| Crystal | Space group | Theory | Result |
|---|---|---|---|
| orthorhombic Sc3BS6 | Cmc21 | ML-DFT (r2SCAN) | effective hole mass for density of states calculations 1.63 m₀ |
| orthorhombic ammoniated mercury | Pmma | ML-r²SCAN+rVV10 | Poisson's ratio σ 0.362 |
| tetragonal Mg3Be2In9B6Rh4 | P4/mmm | ML-DFT (r2SCAN) | electrical resistivity times electron MFP 23.3 ×10⁻¹⁶ Ω m² |
| tetragonal BeAg2SiTe4 | I-4 | ML-DFT (r2SCAN) | C12 42 GPa |
| monoclinic V2O4F | Cc | ML-r²SCAN+U | bandgap pressure coefficient αP -18 meV/GPa |
| monoclinic rubidium zinc phosphate | P21 | ML-DFT (r2SCAN) | maximum energy harvesting figure of merit 1.13 GPa |
| triclinic CeK8O6 | P-1 | ML-r²SCAN shifted to the HSE06 gap | Abbe number (νd) 18.9 |
| hexagonal ordered Al2.25Ga0.75Co2 | P63/mmc | ML-DFT (r2SCAN) | reflectivity (550 nm) 47.1 % |